The numbers that follow are not calculations or measurements: all are machine-learned estimates of what the specified method would give. Some random noise has been added.

We consider an extra Hf atom between lattice sites at the junction of AuZn (relaxed from COD 1510322) and Ge(001) (remark: an idealized interface), for which the ML-r2SCAN interface segregation energy (referenced to the dopant inside the semiconductor, negative if the best interface site attracts it) is -2.33 eV.
For the interface segregation energy (lowest-energy interface site minus semiconductor bulk site) for the Na interstitial at the interface of Ge(110) with an overlayer of Na (remark: an idealized interface), the ML-r2SCAN value is -0.6 eV.
Q: What is the ML-r2SCAN solute segregation energy (energy with the dopant at its preferred interface site less that with it in the semiconductor) for an extra O atom between lattice sites at the buried interface of amorphous AlO1.29N0.14-covered Si(001) (remark: an idealized interface; a learned potential made the glass)? A: -1.4 eV.
The ML-r2SCAN segregation energy (negative when the best interface site is more stable than a site inside the semiconductor) for As on the Si sublattice at an interface site in the amorphous Sc0.8Y0.2O1.5/Si(001) stack (remark: an idealized interface; a learned potential made the glass) is -0.7 eV.
